# Estimates from a network trained on simulations for materials that may not exist

Compound & Symmetry & Theory & ρλ along the worst axis [×10⁻¹⁶ Ω m²] \\
\hline
FeLa2Ni3P4 & P-4m2, no. 115 & ML-r2SCAN & 59 \\
Ba2SiZn & P4/mmm, no. 123 & ML-r2SCAN & 83 \\
ZrCo2Si2Pt14 & Cmmm & ML-r2SCAN & 22.9 \\
Au3FrPdTl2V & Cmmm, no. 65 & ML-r2SCAN & 79 \\
Pt5Si4 & P21/m, no. 11 & ML-r2SCAN & 37.4 \\
Pd4Si2Zr3 & P-62m, no. 189 & ML-r2SCAN & 26.5 \\
CrNb3S6 & P6322 & ML-r2SCAN & 243 \\
Al9Fe3Sr2 & Cmcm, no. 63 & ML-r2SCAN & 56 \\
LaSc2Al12Ru3 & R3c & ML-r2SCAN & 45.4 \\
SrMgAgGe3 & Fmmm & ML-r2SCAN & 72 \\
Al9SrV3 & R32, no. 155 & ML-r2SCAN & 51 \\
Ba2Cu4GaMg3 & P-6, no. 174 & ML-r2SCAN & 30.3 \\
GaPt2V & P4/mmm, no. 123 & ML-r2SCAN & 28.8 \\
Ag5Ga2Pd2 & P-1, no. 2 & ML-r2SCAN & 16.2 \\
Bi3La4S & R-3m, no. 166 & ML-r2SCAN+rVV10 & 52 \\
B6NbZr2 & P6/mmm, no. 191 & ML-r2SCAN & 11.2 \\